Panel (b): Se₂Br (space group P6₃/mmc), room-temperature ML-estimated elastic stiffness c_33 66 GPa. Panel (b): MnSe0.04S0.96, room-temperature ML-estimated thermal conductivity 25.6 W m⁻¹ K⁻¹.